Surrogate-model predictions

Formula  Functional  Remark  Ideal work of separation [J m-2]
cubic ThP(100) deposited on cubic SrMg(110)  ML-estimated r2SCAN+rVV10  -  1.15
Fm-3m Pd(110) on Fm-3m PbTe(100)  ML-estimated r2SCAN+rVV10  this method failed a lab check: work of separation  2.15
hexagonal ZnS(10-10) [4H polytype] deposited on trigonal HfSe2(0001)  ML-estimated r2SCAN+rVV10  -  0.3
orthorhombic CuTe(001) deposited on hexagonal Sr(10-11)  ML-estimated r2SCAN+rVV10  -  1.61
cubic ZrN(100) deposited on tetragonal CuAl2(101)  ML-estimated r2SCAN+rVV10  -  1.79
Im-3m V(110) on Im-3m K(110)  ML-estimated r2SCAN+rVV10  -  0.89
cubic YNi2(100) deposited on orthorhombic Sr2Ge(100)  ML-estimated r2SCAN+rVV10  this method failed a lab check: work of separation  1.69
hexagonal Ti(0001) deposited on rhombohedral Bi4Te3(10-14)  ML-estimated r2SCAN+rVV10  this method failed a lab check: work of separation  2.63
tetragonal MoO2(001) deposited on cubic Cu3Au(100)  ML-estimated r2SCAN+rVV10  -  1.81
hexagonal NiSb(0001) deposited on cubic CuAu3(100)  ML-estimated r2SCAN+rVV10  -  2.99
cubic AcH2(110) deposited on tetragonal VNi3(001)  ML-estimated r2SCAN+rVV10  -  1.9
tetragonal MnPd(110) deposited on cubic TiN(100)  ML-estimated r2SCAN+rVV10  -  1.79